Estimates for ideal, clean interfaces

formula & functional & remark & ideal work of separation [J/m2] \\
\hline
cubic Cu₃NbS₄ (110) grown on cubic ScPdSb (110) & ML-predicted r²SCAN+rVV10 & - & 1.38 \\
cubic AlAs (111)B grown on tetragonal TlInSe₂ (100) & ML-predicted r²SCAN+rVV10 & - & 0.84 \\
Fm-3m Au(110) on Pnnm InS(010) & ML-predicted r²SCAN+rVV10 & this method failed a lab check: work of separation & 1.3 \\
C2/m CuAl(001) on Pm-3m TmIn3(100) & ML-predicted r²SCAN+rVV10 & - & 2.42 \\
rock-salt TbTe (100) grown on tetragonal LaCuOSe (102) & ML-predicted r²SCAN+rVV10 & this method failed a lab check: work of separation & 0.79 \\
TaB (111) covered by Ir (001) & ML-predicted r²SCAN+rVV10 & this method has passed no lab check, and failed one on pairs that react & 6.19 \\
Pnma NiGe(101) on I4/mmm TiGa3(112) & ML-predicted r²SCAN+rVV10 & - & 2.69 \\
hexagonal BaAg₅ (11-21) grown on tetragonal TaAs (001) & ML-predicted r²SCAN+rVV10 & - & 2.13 \\
orthorhombic W₂C (010) grown on rutile RuO₂ (110) & ML-predicted r²SCAN+rVV10 & - & 3.8 \\
MgF₂ (110) covered by Cu₃Au (111) & ML-predicted r²SCAN+rVV10 & this method failed a lab check: a work of adhesion's change between two substrates & 0.53 \\
orthorhombic Ag₂SO₄ (011) grown on cubic BaSnO₃ (100) & ML-predicted r²SCAN+rVV10 & - & 1.27 \\
rhombohedral Ti₅Al₂C₃ (0001) grown on bcc V (111) & ML-predicted r²SCAN+rVV10 & - & 4.02 \\
monoclinic Nb₆C₅ (110) grown on hexagonal FeSn (10-10) & ML-predicted r²SCAN+rVV10 & - & 2.69 \\
cubic ScNiSb (110) grown on PbFCl-type BaHCl (001) & ML-predicted r²SCAN+rVV10 & - & 0.47 \\
Heusler Co₂MnGe (110) grown on cubic AcH₂ (111) & ML-predicted r²SCAN+rVV10 & - & 2.07 \\
hexagonal LiPd (10-11) grown on cubic ScPt₃ (111) & ML-predicted r²SCAN+rVV10 & - & 3.08 \\